compound, space group, method, ωp [eV]
orthorhombic WMn9Co10, "Pmmm, No. 47", ML-r2SCAN meta-GGA, 2.92
Mg2CdAu2, P4/mbm, ML-r2SCAN meta-GGA, 6.72